ML estimates (not calculations).

A S-for-As substitution in Ba$_2$CaAs$_4$ in Fdd2, No. 43 was studied in ML-HSE (remark: further charges may be stable), where its transition level above valence band (+1/0) equals 0.6 eV.
Within an ML model of a dielectric-dependent hybrid + SOC, a KTaO$_3$/PbZr$_{0.75}$Sn$_{0.25}$O$_3$ heterostructure, pseudomorphic on BaHf$_{0.25}$Ti$_{0.75}$O$_3$(001) (remark: this method failed a lab check) is found to have an electron barrier from the first layer into the second of 0.4 eV.
A dilute solid solution of germanium in In in P6/mmm, No. 191 was studied in ML-r²SCAN, where its heat of solution from its element equals 0.7 eV.
The (010) surface of Sr2Cd2InSb2As in Cmcm was studied in ML-r²SCAN, where its work function equals 3.5 eV.
Within ML-r2SCAN+rVV10 with HSE06 band edges, BiOI monolayer on a Mg(10$\bar{1}$0) electrode (remark: this method failed a lab check) is found to have an electron barrier of -0.7 eV.
amorphous W89Fe11 oxide was studied in ML-r2SCAN+rVV10 (remark: a learned potential made the glass), where its formation energy equals -2.2 eV/atom.
Within ML-r²SCAN, a film of Ru on ZnSe(110) is found to have an interface energy of 1.9 J/m².
Within ML-r²SCAN, a (010) slab of Ba$_2$La$_2$Se$_5$ in Cmc2$_1$, No. 36 is found to have an ionization energy of 5.1 eV.
Within ML-HSE, Hg$_7$Pb$_8$RuTe$_8$S$_8$ in P1, No. 1 is found to have a predicted band gap of 0.7 eV.
bilayer In2S2Se was studied in ML-r2SCAN+rVV10 (remark: this method failed a lab check), where its work of separation equals 0.30 J/m².
A (010) slab of Ba$_2$ThO$_4$ in Pbam, No. 55 was studied in ML-r²SCAN, where its ionization energy equals 3.6 eV.
The (100) surface of FeRh6Si3 in Cmc21 was studied in ML-r²SCAN, where its surface energy equals 2.1 J/m2.